Surrogate-model predictions

formula & functional & remark & work of separation [J/m²] \\
\hline
YSb (100) [Fm-3m]/LaCu2 (10-11) [P6/mmm] junction & ML-r²SCAN+rVV10 & - & 1.42 \\
HfGe2 (010) [Cmcm]/La2GeI2 (0001) [R-3m] junction & ML-r²SCAN+rVV10 & this method failed a lab check: work of separation & 0.57 \\
Cmcm TaB(001) on P4/mmm BaNb4O6(100) & ML-r²SCAN+rVV10 & - & 3.83 \\
SrPd5 (10-10) [P6/mmm]/ZnS (110) [F-43m] junction & ML-r²SCAN+rVV10 & this method failed a lab check: work of separation & 1.67 \\
CdSe (111)A [F-43m]/Bi2Te2S (0001) [R-3m] junction & ML-r²SCAN+rVV10 & - & 0.31 \\
Zr2Si (101) [I4/mcm]/Ti2AlN (0001) [P63/mmc] junction & ML-r²SCAN+rVV10 & - & 3.71 \\
Mg2NF (001) [I41/amd]/Ge (110) [Fd-3m] junction & ML-r²SCAN+rVV10 & - & 0.88 \\
YPt2 (100) [Fd-3m]/Si (100) [Fd-3m] junction & ML-r²SCAN+rVV10 & this method failed a lab check: work of separation & 3.31 \\
Nb3Ge (110) [Pm-3n]/HoTe (100) [Fm-3m] junction & ML-r²SCAN+rVV10 & - & 2.21 \\
Pt2Si (100) [I4/mmm]/ZrW2 (100) [Fd-3m] junction & ML-r²SCAN+rVV10 & - & 4.62 \\
Ti5Se4 (110) [I4/m]/SrPd5 (10-10) [P6/mmm] junction & ML-r²SCAN+rVV10 & - & 2.33 \\
TiC (100) [Fm-3m]/V3B4 (110) [Immm] junction & ML-r²SCAN+rVV10 & - & 3.72 \\
PtSb (10-10) [P63/mmc]/FePt (001) [P4/mmm] junction & ML-r²SCAN+rVV10 & - & 2.8 \\
film of TiN (001) on HfSi (210) (FeB structure) & ML-r²SCAN+rVV10 & this method has passed no lab check, and failed one on pairs that react & 1.73 \\
Pm-3m TiRe(100) on Pm-3m Ti3AlN(110) & ML-r²SCAN+rVV10 & - & 5.81 \\
HgPo (100) [Fm-3m]/CaHCl (001) [P4/nmm] junction & ML-r²SCAN+rVV10 & this method failed a lab check: work of separation & 0.3 \\
BaMoO3 (110) [Pm-3m]/TbNiSb (110) [F-43m] junction & ML-r²SCAN+rVV10 & this method failed a lab check: work of separation & 1.8 \\
Pbam Ru5Si3(010) on Pbcm TlF(100) & ML-r²SCAN+rVV10 & this method failed a lab check: work of separation & 0.73 \\
VTc (100) [Pm-3m]/TaTe4 (100) [P4/mcc] junction & ML-r²SCAN+rVV10 & - & 2.94 \\
film of Pd (001) on TaSi2 (0001) (C40 structure) & ML-r²SCAN+rVV10 & this method has passed no lab check, and failed one on pairs that react & 4.62 \\
P4/nmm TaMoN(001) on Pm-3m TbMg(100) & ML-r²SCAN+rVV10 & - & 2.25 \\
FeNi3 (110) [Pm-3m]/Sr4As2O (101) [I4/mmm] junction & ML-r²SCAN+rVV10 & this method failed a lab check: work of separation & 1.52 \\
BaTiF6 (10-10) [R-3m]/CaZnF4 (001) [I41/a] junction & ML-r²SCAN+rVV10 & - & 0.71 \\
Fe3O4 (110) [Fd-3m]/Na (110) [Im-3m] junction & ML-r²SCAN+rVV10 & - & 1.5 \\